Approximate values from a learned model for possibly hypothetical materials (not first-principles results):

| compound | space group | system | functional | remark | result |
|---|---|---|---|---|---|
| amorphous Nb0.9Mg0.1O1.43N0.61/Si | - | - | ML-r2SCAN with hybrid band edges | a learned potential made the glass; this method failed a lab check | conduction-edge offset (Nb0.9Mg0.1O1.43N0.61 relative to Si) -0.14 eV |
| Ti3Ba8P21 | C2/m, No. 12 | - | ML-r2SCAN+rVV10 | without LO-TO splitting | highest phonon wavenumber at q = 0 (without LO–TO splitting) 487 cm⁻¹ |
| Nb6O | C2/m, No. 12 | (0 0 1) facet | ML-DFT-PBEsol | - | E_vac − E_F 4.41 eV |
| TaDy4O5 | C2/m, No. 12 | (1 0 1) facet | ML-DFT-r2SCAN | - | surface formation energy 1.12 J/m2 |
| MnCdPd2Pt7C5 | Pmn21 | - | ML-DFT-r2SCAN | - | formation energy per atom -0.03 eV per atom |
| Ag3SiO4 | P1, No. 1 | - | ML-DFT-r2SCAN | - | predicted electronic band gap 0.13 eV |
| Li16Ta15PO48 | Cm | - | ML-DFT-r2SCAN | - | compression modulus 138 GPa |
| AgSr2 | P-3m1, No. 164 | - | ML-r2SCAN+rVV10 | - | compression modulus 16.6 GPa |
| zirconium titanium lanthanum oxide glass (Zr0.52Ti0.31La0.17O1.915) | - | - | ML-r2SCAN with HSE06's shift | a learned potential made the glass; this method failed a lab check | predicted E_g (Tauc) 4.46 eV |
| Mn | P4_132, No. 213 | Ga in dilute solid solution | ML-DFT-r2SCAN | - | dissolution energy from the elemental solute -0.62 eV |
| AuYSb | P3m1, No. 156 | (11-20) facet | ML-r2SCAN+rVV10 | - | E_vac − E_F 4.17 eV |
| KC6O3NH2Pa2 | P-1, No. 2 | (0 1 0) facet, from the bulk band edges | ML-r2SCAN+rVV10 | - | VBM depth below vacuum 3.91 eV |